tetragonal CuAgAsO$_{4}$ in I-4 by ML-DFT (r2SCAN) -> bulk modulus 76 GPa
tetragonal Rh$_{9}$NiCr$_{2}$ in P4/mmm by ML-DFT (r2SCAN) -> predicted band gap 0.00 eV
rhombohedral Ni$_{2}$Mn$_{5}$ThGe$_{5}$ in R-3m by ML-DFT (r2SCAN) -> shear modulus 58 GPa
Sr$_{x}$Pb$_{1-x}$TiO$_{3}$ (x = 0.5)/BaSn$_{x}$Ti$_{1-x}$O$_{3}$ (x = 0.25) heterojunction on KTaO$_{3}$(001) by an ML model of a dielectric-dependent hybrid+SOC (remark: this method failed a lab check) -> electron barrier from the first layer into the second -0.12 eV
trigonal AcH$_{2}$I in P-3m1, substitutional tin on the iodine site by an ML model of the study of a defect (r2SCAN+rVV10, against HSE06's band edges) (remark: further charges may be stable) -> defect's formation energy in mid-gap, under the growth that favours it 3.18 eV
monoclinic Mg$_{2}$Si$_{2}$AsP$_{3}$ in C2, substitutional niobium on the silicon site by ML-r2SCAN with HSE06 band edges (remark: further charges may be stable) -> transition level above valence band (+1/0) 0.94 eV
tetragonal HfYSi in I4/mmm by ML-DFT (r2SCAN) -> formation energy -0.65 eV per atom
fluorite-structured ThO$_{2}$(110) with an Au(111) overlayer by ML-r2SCAN+rVV10 with HSE06 band edges -> electron barrier 4.31 eV